Estimates, from a fitted model

# ML-estimated volume per atom [Å³/atom]; ML-estimated shear modulus μ [GPa]; ML-estimated thermal conductivity k [W m⁻¹ K⁻¹]
Zr3Ca5: 33.6 15 13.8
BRh: 9.87 110 40.0
SnHg2: 24.8 9 19.3
Li3As2N3O12: 11.83 18 1.91
Sr4Ta2MoO12: 13.39 60 1.33
Yb3Se2F4: 16.78 40 2.43
Na5AlSb4O14: 11.99 51 2.97
As2GeBe (I-42d, No. 122): 19.56 55 36.2